Properties predicted by machine learning (not first-principles results).

With ML-r2SCAN+rVV10, we obtain for Ag₅Ba₂LaS₆ (#12) a hole effective mass of 1.10 m0.